Surrogate-model predictions

1. HfO2 in Pca21, one H atom in an interstitial position in the first coordination shell of substitutional Li on the Hf site: ML-estimated HSE06 (remark: shallow levels aren't counted) (-2/-4) level measured from the valence band maximum 4.81 eV